Estimated by a model fitted to DFT

Task: estimate the surrogate r2SCAN+rVV10 result for hexagonal NbN (10-10) on BaZnO<sub>2</sub> (01-12) (remark: this method failed a lab check: work of separation).
Answer: W<sub>sep</sub> 1.4 J/m²

Task: estimate the surrogate r2SCAN+rVV10 result for Pm-3m CsBr(110) on F-43m BeS(110).
Answer: W<sub>sep</sub> 0.3 J/m²

Task: estimate the surrogate r2SCAN+rVV10 result for P4/nmm SnO(001) on I4/mmm Ca4Sb2O(001).
Answer: W<sub>sep</sub> 0.4 J/m²

Task: estimate the surrogate r2SCAN+rVV10 result for TaIr<sub>3</sub> (111) on Tc (0001).
Answer: W<sub>sep</sub> 6.1 J/m²

Task: estimate the surrogate r2SCAN+rVV10 result for CoSi<sub>2</sub> (111) on CdZnTe<sub>2</sub> (112) [zincblende (110)] (remark: this method failed a lab check: work of separation).
Answer: W<sub>sep</sub> 0.7 J/m²

Q: What does surrogate r2SCAN+rVV10 give for Zr<sub>9</sub>S<sub>2</sub> (001) on In (110)?
A: The W<sub>sep</sub> is 2.8 J/m².

Task: estimate the surrogate r2SCAN+rVV10 result for Ti (10-10) on hexagonal NbN (10-10).
Answer: W<sub>sep</sub> 4.6 J/m²

Task: estimate the surrogate r2SCAN+rVV10 result for Ta<sub>2</sub>C (0001) on CoGa (110).
Answer: W<sub>sep</sub> 4.7 J/m²